Values estimated by a neural network for possibly hypothetical materials

crystal	symmetry	theory	remark	result
glassy Ge₃₅Te₂₇Se₃₈	-	ML-r2SCAN	a learned potential made the glass	static dielectric constant 15.1
Ti2Fe4In3C3	C2/c	ML-r2SCAN	-	plasma frequency 1.82 eV
ScNi₃Zn₉	C2/m, No. 12	ML-r2SCAN	-	plasma frequency 4.24 eV
RbPbVO₅	C2/c, No. 15	ML-r2SCAN	-	energy of formation -1.92 eV/atom